Please note that all values here are machine-learned estimates of the indicated method's results, not actual calculations or measurements. Some random noise has been added.

Based on surrogate hybrid DFT (HSE06), the binding energy (positive if they attract) (between neutral defects) for Ca on Sr's site next to F on O's site in tetragonal SrTiO3 (I4/mcm) is estimated at 0.91 eV.
For the segregation energy (minimum dopant energy over interface sites minus its energy within the semiconductor) for the sulfur interstitial located at the Si(100)/PtGe₂ boundary (remark: an idealized interface), the surrogate DFT (r2SCAN) value is -1.9 eV.
Surrogate hybrid DFT (HSE06) association energy (neutral pair from neutral constituents, energy cost of separating the pair) for the Pt–Si complex (Pt_Ge–Si_Ge) in α-Ge: 0.0 eV.
For the vanadium interstitial at the plane of contact between Pd and SiGe(110) (remark: an idealized interface), surrogate DFT (r2SCAN) gives the interfacial segregation energy as -2.6 eV.
In the surrogate hybrid DFT (HSE06) description of Ni in an interstitial position complexed with Zr in an interstitial position in ferroelectric orthorhombic hafnia, the binding energy Eb (energy released on pairing) for neutral defects is 0.6 eV.
Surrogate DFT (r2SCAN) puts the bulk-to-interface transfer energy (dopant energy at the best interface site minus that in the semiconductor) for carbon on a host lattice site at the Cu/Si(110) interface (remark: an idealized interface) at 0.03 eV.
The surrogate r2SCAN+rVV10 relaxed work of separation for an overlayer of Ag(111) on ReB₂(11-20) (rhenium diboride type) with 11.4 silicon atoms per square nanometre at the buried interface (remark: this method has passed no lab check, and failed one on pairs that react) is 1.44 J/m2.
The surrogate hybrid DFT (HSE06) value of the E_bind for neutral pair from neutral constituents (positive if bound) for a Mn–Mn defect pair (Mn(i)–Mn(i)) in zinc-blende SiGe (compositionally ordered alloy) is 1.11 eV.
System: sulfur at a site normally held by Si in the interfacial region of Ti₂N/Si(100) (remark: an idealized interface); functional: surrogate DFT (r2SCAN); segregation energy per atom (most stable interface position minus a position inside the semiconductor): -2.9 eV.
In the surrogate hybrid DFT (HSE06) description of the vacancy–Ag complex (VAl–AgAl) in corundum (Al2O3), the binding energy (positive if they attract) (between neutral defects) is 0.9 eV.
Surrogate hybrid DFT (HSE06) | an interstitial H atom adjacent to an interstitial Ta atom (H_i–Ta_i) in 4H-SiC (P6_3mc, #186) | pairing energy (neutral pair from neutral constituents, > 0 is attractive) | 1.8 eV
If you need the binding energy E_b (neutral defects, positive if bound) for As on Te's site next to Li on Zn's site in ZnTe (F-43m), surrogate hybrid DFT (HSE06) gives 0.3 eV.
For reference, the surrogate DFT (r2SCAN) best-site segregation energy (interface minus semiconductor interior) for an interstitial gold atom at the interface of La₃In on Si(100) (remark: an idealized interface) is -3.90 eV.
Q: What is the surrogate DFT (r2SCAN) bulk-to-interface segregation energy for one gallium atom in place of a host Si atom at the interface of Rh₂Ge on Si(100) (remark: an idealized interface)? A: about -1.0 eV.
What does surrogate hybrid DFT (HSE06) give for the binding energy (positive if they attract) (between neutral defects) of Br at a substitutional site neighboring S at a substitutional site in elemental silicon? 2.3 eV.
The surrogate hybrid DFT (HSE06) prediction for the binding energy (positive if they attract) (between neutral defects) of the aluminum interstitial paired with the chromium interstitial (Al_i–Cr_i) in cuprite Cu2O is about 2.4 eV.
Applied to a vacancy whose nearest neighbours include three Se in diamond-cubic germanium (Fd-3m, no. 227) after capturing a single oxygen interstitial, surrogate hybrid DFT (HSE06) gives the attachment energy (one extra neutral interstitial joining a neutral cluster, positive if bound) as 0.75 eV.
